Surrogate-model predictions

## 4H-SiC (P63mc), Cl_C-Se_C complex
ML-predicted HSE06 results
association energy for Cl_C(0) + Se_C(0) → Cl_C–Se_C(0): 0.59 eV

## monoclinic HfO2, 1NN complex of the Lu_Hf substitutional defect with the Ag_Hf substitutional defect
surrogate HSE06 results
binding energy (positive if they attract) (Ag_Hf(+1) + Lu_Hf(0) → Ag_Hf–Lu_Hf(+1)): 0.71 eV

## wurtzite GaN, interstitial C atom and the Nb_Ga substitutional defect on neighbouring sites
ML-estimated HSE06 results
Fermi-level-dependent binding energy at mid-gap: 0.51 eV

## alpha-Al2O3 (R-3c), Cd_Al-La_Al complex
ML-HSE06 results
neutral binding energy: 0.62 eV

## wurtzite AlN (P63mc), Mn on Al's site next to Sn on Al's site
ML-predicted HSE06 results
binding energy for all-neutral constituents: 3.01 eV

## monoclinic ZrO2 (P21/c), K_Zr-W_Zr complex
surrogate HSE06 results
stabilization energy of the pair in K_Zr(-3) + W_Zr(0) → K_Zr–W_Zr(-3): 0.23 eV

## cubic diamond (C), Co atom at an interstitial site beside Sb on the C site
ML-estimated HSE06 results
binding energy (positive if they attract) (Sb_C(+1) + Co_i(-1) → Sb_C–Co_i(0)): 2.21 eV

## bixbyite In2O3, F on the O site paired with Nb replacing an In atom
estimated HSE06 results
pair binding energy for a Fermi level at the host's own trapped hole's level: -0.78 eV

## wurtzite ZnO, Cl interstitial immediately neighbouring one Sc atom in place of a host Zn atom
ML-estimated HSE06 results
binding energy with pair and constituents neutral: -0.41 eV

## HfZrO4 (Pc), Si at a site normally held by Zr adjacent to Ga at a site normally held by Hf, an ordered alloy
ML-HSE06 results
binding energy, neutral complex from neutral partners: 0.77 eV

## crystalline InGaZnO4, with Ga and Zn ordered in rows, B-on-In substitution and Ca occupying one Zn site on neighbouring sites
ML-estimated HSE06 results
pair binding energy for a Fermi level at the conduction band's bottom: 0.4 eV

## Si, defect pair of a K interstitial defect and a vanadium interstitial defect
ML-hybrid DFT (HSE06) results
binding energy (positive = bound) for (K_i-vanadium_i)^2+ from K_i^+ + vanadium_i^+: -0.01 eV

## beta-Si3N4 (P63/m), Ge_Si substitution next to Sc in place of one Si atom
surrogate HSE06 results
binding energy when E_F lies at the valence band's top: 0.06 eV

## zircon, ZrSiO4, La_Zr-Ti_Si complex
ML-estimated HSE06 results
pair binding energy at total charge 0: 0.15 eV

## zinc-blende CdTe, V_Te-Be_i complex
surrogate HSE06 results
binding energy in the neutral charge state: 0.98 eV

## quartz (silica) (P3221), magnesium substitutional on silicon paired with interstitial vanadium
surrogate HSE06 results
complex binding energy for neutral defects (positive = bound): 7.41 eV

## MgO (Fm-3m), Cd on Mg's site next to La on Mg's site
ML-predicted HSE06 results
binding energy for Cd_Mg(+1) + La_Mg(+1) → Cd_Mg–La_Mg(+2): -0.32 eV